Q: What does ML-DFT-r2SCAN give for Au₂Ca₈Ga [Cm, monoclinic]?
A: The (ρλ)_max (worst transport axis) is 48.1 ×10⁻¹⁶ Ω m².